Predictions of a model fitted to DFT for possibly hypothetical materials (not first-principles results).

ML-r2SCAN run on Pd2Li (Immm) finished: maximum plasma frequency = 6.27 eV
ML-r2SCAN run on Y2Pt6MgAs (C2/m) finished: maximum plasma frequency = 3.82 eV
ML-r2SCAN run on Pd5Pt6Au (Cmmm) finished: maximum plasma frequency = 5.99 eV
ML-r2SCAN run on MnPd3Pt2 (Cmmm) finished: maximum plasma frequency = 5.03 eV
ML-r²SCAN+rVV10 run on Sr2AgGa3Al4 (P-4m2) finished: maximum plasma frequency = 4.68 eV
ML-r2SCAN run on Ga8Co3CuAg3Pd9 (C2/c) finished: maximum plasma frequency = 4.31 eV
ML-r2SCAN run on HfRh3Al2 (Cmmm) finished: maximum plasma frequency = 5.83 eV
ML-r2SCAN run on Zr3MnIr2 (P4/mmm) finished: maximum plasma frequency = 4.97 eV
ML-r2SCAN run on Ti21Ge11 (Amm2) finished: maximum plasma frequency = 2.30 eV
ML-r2SCAN run on Zn3CuB2 (Ibam) finished: maximum plasma frequency = 6.95 eV
ML-r2SCAN run on Zr3In2N (Immm) finished: maximum plasma frequency = 3.68 eV
ML-r2SCAN run on Pa5Zn (C2/m) finished: maximum plasma frequency = 4.92 eV
ML-r2SCAN run on KAg8F13 (Cmc21) finished: maximum plasma frequency = 1.08 eV
ML-r2SCAN run on La2Y3Mg5In5P10 (Pmm2) finished: maximum plasma frequency = 2.06 eV
ML-r2SCAN run on Zn6IrPd (P4/mmm) finished: maximum plasma frequency = 6.91 eV
ML-r2SCAN run on CaRhPdGa2 (P4/nmm) finished: maximum plasma frequency = 4.96 eV
ML-r2SCAN run on Mg2ZnInSn (P21/m) finished: maximum plasma frequency = 6.55 eV
ML-r2SCAN run on Ta4AuC2As (P-6m2) finished: maximum plasma frequency = 3.97 eV
ML-r2SCAN run on YMgSi3NiAg3 (Pmm2) finished: maximum plasma frequency = 5.52 eV
ML-r2SCAN run on Zr6InC (R-3) finished: maximum plasma frequency = 2.59 eV
ML-r2SCAN run on Mn3Ge2 (P-1) finished: maximum plasma frequency = 2.49 eV
ML-r²SCAN+rVV10 run on ScP2S6 (R-3m) finished: maximum plasma frequency = 1.75 eV
ML-r2SCAN run on AcHf2N3 (P-3m1) finished: maximum plasma frequency = 5.14 eV
ML-r2SCAN run on Mg2Al4ZnRh3 (P2) finished: maximum plasma frequency = 4.47 eV